- Ru2Ir [P63/mmc], (0001) surface: ML-r2SCAN meta-GGA E_vac − EF 5.20 eV
- VNi4Os [F-43m]: ML-r2SCAN meta-GGA plasma energy ħω_p 3.26 eV
- Na4GeO3 [Cc, monoclinic], (010) face, from the bulk band edges: ML-HSE06 hybrid DFT valence band maximum below the vacuum level 3.28 eV
- Ni(SO4)2 [R3, rhombohedral]: ML-HSE06 hybrid DFT electronic part of the relative permittivity (εel) 4.89
- Ti8NbNiPd2Ru6 [Immm, orthorhombic]: ML-r2SCAN meta-GGA plasma energy ħω_p 3.23 eV
- CaTi0.25Sn0.75O3/LaSc0.25Ga0.75O3 heterostructure on KTaO3(001): an ML model of a dielectric-dependent hybrid+SOC (remark: this method failed a lab check) hole barrier from the first layer into the second layer -0.47 eV
- C4H20N4O6P2Zn [P21/c, monoclinic]: ML-HSE06 hybrid DFT predicted band gap 6.50 eV
- LaSnSi [Cmcm], neutral La vacancy, La-rich: ML-r2SCAN meta-GGA E_form 4.33 eV